Rough figures, taken from calculations and perturbed at random.

Estimated valence band step from the second layer to the first layer for In0.125Al0.875As/Al0.375Ga0.625As0.9375Sb0.0625 on GaAs(110) (approximate HSE06 + SOC): about -0.3 eV.
System: the In0.9375Ga0.0625As0.8125Sb0.1875/AlSb heterojunction grown on GaAs0.0625Sb0.9375(001); functional: approximate HSE06 + SOC; valence band step from the second layer to the first layer: -0.3 eV.
System: Al0.125Ga0.875Sb/GaSb on InAs(110); functional: approximate HSE06 + SOC; valence band step from the second layer to the first layer: -0.08 eV.
For reference, the approximate HSE06 + SOC valence band step from the second layer to the first layer for the Zn0.125Mg0.875Se0.5Te0.5/Zn0.6875Mg0.3125Te heterojunction grown on GaSb(001) is -0.55 eV.
The short answer is that the approximate HSE06 + SOC valence band step from the second layer to the first layer for the In0.3125Ga0.6875P/Ge heterojunction grown on In0.3125Ga0.6875P(110) is -1.23 eV.
